Approximate values from a learned model for real and hypothetical materials:

Calculations on Fm-3m KF(100) on F-43m ErNiSb(110), fit 2 with ML-r2SCAN+rVV10 (remark: this method failed a lab check) yield a W_sep of 0.66 J/m^2.